We used a machine-learned model to estimate what the named method would give for every value below; these are not calculations or measurements. Some random noise has been added.

Density functional theory with ML-predicted r2SCAN puts the segregation energy for an interface between beryllium and silicon(110) containing C on the Si sublattice (remark: an idealized interface) at about -1.09 eV.
ML-predicted r2SCAN predicts the segregation energy (negative when the best interface site is more stable than a site inside the semiconductor) for substitutional As located at the silicon(111)/Rh$_2$Si boundary (remark: an idealized interface) to be -0.93 eV.
Checked the ML-predicted r2SCAN segregation energy (minimum dopant energy over interface sites minus its energy within the semiconductor) for Au at an interstitial site at the strontium/silicon(100) interface (remark: an idealized interface) and got -4.2 eV.
Based on ML-predicted r2SCAN, the segregation energy (energy change on moving the dopant from inside the semiconductor to its most stable interface site) for trichromium silicide on silicon(100) with a substitutional Bi atom at the interface (remark: an idealized interface) is estimated at about -0.73 eV.
What does ML-predicted r2SCAN give for the segregation energy (dopant energy at the best interface site minus that inside the semiconductor) of one Sb atom in place of a host Si atom at the interface of platinum on SiGe(100) (remark: an idealized interface)? -1.0 eV.
For the segregation energy for substitutional Sn on the Si site at the plane of contact between palladium monosilicide and silicon(110) (remark: an idealized interface), the ML-predicted r2SCAN value is -0.66 eV.
System: the Zn_i defect at the interface that SiGe(100) forms with amorphous yttrium oxide (remark: an idealized interface; a learned potential made the glass); functional: ML-predicted r2SCAN; interfacial dopant segregation energy: about -1.78 eV.
Modelling As on a host lattice site located at the SiGe(100)/chromium (bcc) boundary (remark: an idealized interface) with ML-predicted r2SCAN, one finds that the interfacial segregation energy is about -0.9 eV.
With ML-predicted r2SCAN, the best-site segregation energy for an interstitial Ru atom at the junction of nickel germanide and silicon(100) (remark: an idealized interface) is -2.0 eV.
The ML-predicted r2SCAN functional places the bulk-to-interface segregation energy for hafnium disilicide on germanium(110) with an interstitial Zn atom at the interface (remark: an idealized interface) at -2.2 eV.
For N on the Si sublattice at the silicon(100) face beneath a layer of MgIn (remark: an idealized interface), the interfacial segregation energy at the ML-predicted r2SCAN level of theory is about -2.6 eV.
For reference, the ML-predicted r2SCAN segregation energy per dopant atom for an interface between platinum and germanium(111) containing Te on the Ge sublattice (remark: an idealized interface) is -1.7 eV.
Property: best-site segregation energy; system: one Ru atom in an interstitial position at the boundary between silicon(110) and a film of titanium (hcp) (remark: an idealized interface); ML-predicted r2SCAN value: -2.22 eV.
